# Estimates from a network trained on simulations (not calculations)

ML-r2SCAN+rVV10 with HSE06 band edges predicts that Fe(110) bonded to AlPO<sub>4</sub>(10−12) has a Schottky barrier height for electrons of 2.87 eV.

ML-r2SCAN+rVV10 with HSE06 band edges gives CuPd(110) on Y2O3(110) (bixbyite structure) a Schottky barrier height for electrons of 2.82 eV.

ML-r2SCAN+rVV10 with HSE06 band edges predicts that Ir(001) on Li3PO4(110) (lithiophosphate structure) has a Schottky barrier height for electrons of 4.92 eV.

ML-r2SCAN+rVV10 with HSE06 band edges gives Pd(001) bonded to ZnTiO<sub>3</sub>(10−14) a Schottky barrier height for electrons of 1.86 eV.

ML-r2SCAN+rVV10 with HSE06 band edges predicts that TiAl(101) on Ta2O5(100) (B-type pentoxide structure) has a Schottky barrier height for electrons of 0.71 eV.

ML-r2SCAN+rVV10 with HSE06 band edges gives Ce(111) bonded to AlN(11−20) a Schottky barrier height for electrons of 2.39 eV.

ML-r2SCAN+rVV10 with HSE06 band edges gives Sn(100) bonded to Sc<sub>2</sub>Si<sub>2</sub>O<sub>7</sub>(110) a Schottky barrier height for electrons of 1.89 eV.

ML-r2SCAN+rVV10 with HSE06 band edges predicts that Tl(0001) bonded to Y<sub>2</sub>O<sub>3</sub>(110) has a Schottky barrier height for electrons of 2.30 eV.

ML-r2SCAN+rVV10 with HSE06 band edges gives Sb(0001) bonded to Ta<sub>3</sub>N<sub>5</sub>(110) a Schottky barrier height for electrons of 0.56 eV.

ML-r2SCAN+rVV10 with HSE06 band edges predicts that Ta(110) bonded to BaO(110) has a Schottky barrier height for electrons of -0.17 eV.

ML-r2SCAN+rVV10 with HSE06 band edges predicts that Al(111) bonded to La<sub>2</sub>SiO<sub>5</sub>(100) has a Schottky barrier height for electrons of 1.89 eV.

ML-r2SCAN+rVV10 with HSE06 band edges predicts that W(110) bonded to CaMoO<sub>4</sub>(112) has a Schottky barrier height for electrons of 0.65 eV.

ML-r2SCAN+rVV10 with HSE06 band edges gives Os(0001) bonded to CeO<sub>2</sub>(111) a Schottky barrier height for electrons of 0.83 eV.

ML-r2SCAN+rVV10 with HSE06 band edges predicts that Ti(0001) bonded to β-silicon nitride-type Si<sub>3</sub>N<sub>4</sub>(10−10) has a Schottky barrier height for electrons of 2.86 eV.

ML-r2SCAN+rVV10 with HSE06 band edges gives Mg(0001) on AlF3(01−12) (rhombohedral trifluoride structure) a Schottky barrier height for electrons of 1.95 eV.

ML-r2SCAN+rVV10 with HSE06 band edges predicts that Ir(111) bonded to corundum-type Ga<sub>2</sub>O<sub>3</sub>(01−12) has a Schottky barrier height for electrons of 1.70 eV.

ML-r2SCAN+rVV10 with HSE06 band edges gives TiAl(101) bonded to ZnAl<sub>2</sub>O<sub>4</sub>(001) a Schottky barrier height for electrons of 1.87 eV.

ML-r2SCAN+rVV10 with HSE06 band edges gives Sn(100) bonded to BaSO<sub>4</sub>(001) a Schottky barrier height for electrons of 4.18 eV.

ML-r2SCAN+rVV10 with HSE06 band edges gives Ir(001) bonded to BaO-terminated BaSnO<sub>3</sub>(001) a Schottky barrier height for electrons of -0.04 eV.

ML-r2SCAN+rVV10 with HSE06 band edges predicts that TiAl(101) bonded to rutile-type SiO<sub>2</sub>(110) has a Schottky barrier height for electrons of 3.37 eV.

ML-r2SCAN+rVV10 with HSE06 band edges predicts that Tl(0001) bonded to NaTaO<sub>3</sub>(120) has a Schottky barrier height for electrons of -0.12 eV.

ML-r2SCAN+rVV10 with HSE06 band edges predicts that Cr(110) bonded to β-gallia-type Ga<sub>2</sub>O<sub>3</sub>(100) has a Schottky barrier height for electrons of 0.16 eV.

ML-r2SCAN+rVV10 with HSE06 band edges gives Ir(001) bonded to ZnF<sub>2</sub>(110) a Schottky barrier height for electrons of 2.16 eV.

ML-r2SCAN+rVV10 with HSE06 band edges gives Pt(001) bonded to CaO(110) a Schottky barrier height for electrons of 2.71 eV.